Learned estimates of DFT results for materials that may not exist (not calculations)

[ML-r²SCAN] Mo3Sb on ZrO2 (remark: a learned potential made the glass; this method failed a lab check): eWF = 4.2 eV
[ML-HSE06 + spin-orbit coupling] Si0.6875Ge0.3125/Si0.75Ge0.25 heterostructure, (001) orientation, at the in-plane lattice constant of Ge (remark: this method failed a lab check): valence-band edge of the first layer above that of the second layer = 0.0 eV
[ML-r²SCAN] monoclinic La4YAl2Ag6Pt in P2/c, (11-1) surface plane: workfunction = 3.1 eV
[ML-RPBE] monoclinic AlZr6N3 in P21/m, (101) surface plane: RPBE ΔE_ads(*N) = -2.4 eV
[ML-r²SCAN] c-BN(001) contacted by Mo5Si3: interfacial energy γ = 4.4 J/m2
[ML-r²SCAN] Ag4SiSe4 in Cm, (110) surface: surface energy = 0.2 J/m2
[ML-r2SCAN+rVV10] amorphous Si51Mg34Ta15 oxide (remark: a learned potential made the glass): mass per unit volume = 3.7 g/cm3
[ML-r2SCANh] ZrSe2O8 in R-3c: ε_s = 10
[ML-r²SCAN] monoclinic CaTeO4 in P2/c, Te_Ca + Ca_Te antisite pair, charge: 0: ΔE for site exchange of a nearby atom pair = 4.2 eV
[ML-r²SCAN] monoclinic ScAl2GaO6 in Cm, (110) surface plane: surface energy = 1.3 J/m2
[ML-r2SCAN+rVV10] Ca2MgPAs in Cmc21 (remark: without LO-TO splitting): top zone-centre optical mode = 342 1/cm
[ML-r²SCAN] orthorhombic LiLaTa2O7 in Cmc21: elastic shear modulus = 77 GPa
[ML-r²SCAN] Li2AlO(GdO3) in P21/c, (001) surface, from the bulk band edges: IP = 6.1 eV
[ML-r2SCAN+rVV10 with HSE06 band edges] Ca-terminated CaZrO3(010)/Pt(001) interface: n-type barrier height = 2.5 eV
[ML-r2SCAN+rVV10 with HSE06 band edges] rhombohedral LuInS2 in R3m, In interstitial (In_i), in the growth limit that most favours this defect (remark: further charges may be stable): defect formation energy E^f for a mid-gap Fermi level = 1.1 eV
[ML-r2SCAN+rVV10 with HSE06 band edges] TiH2(101) (I4/mmm) contact on SrCO3(101) (Pnma) (remark: this method failed a lab check): n-type barrier height = 2.2 eV
[ML-r2SCAN+rVV10] monoclinic La2YO3 in C2/m, (130) surface plane: workfunction = 2.7 eV
[ML-r2SCAN+rVV10] Zr(0001) on CaF2(110) (fluorite structure) (remark: this method failed a lab check): reversible work per unit area to separate the interface into two free surfaces = 0.9 J/m2
[ML-r2SCAN and r2SCAN+rVV10] trigonal BaCa2As2 in P-3m1: electronic dielectric constant = 6.5
[ML-r2SCAN+U] triclinic Li2AgThBr8 in P-1: electron band mass = 5 m_0
[ML-r2SCAN with HSE06 band edges] orthorhombic InZr2SiN5 in Pnma, Zr vacancy (VZr) (remark: further charges may be stable): donor level (0/+) above E_v = 1.1 eV
[ML-r2SCAN+U] RaMoO4 in I41/a: ε_s = 9
[ML-r2SCAN with hybrid band edges] GaN with an Er2Hf2O7 overlayer (remark: a learned potential made the glass; this method failed a lab check; 4f levels left out): conduction band offset (insulator relative to the semiconductor) = 1.7 eV
[ML-r²SCAN] melt-quenched amorphous Ta69Zr20B11 (at.%) (remark: a learned potential made the glass): mass per unit volume = 13.3 g/cm3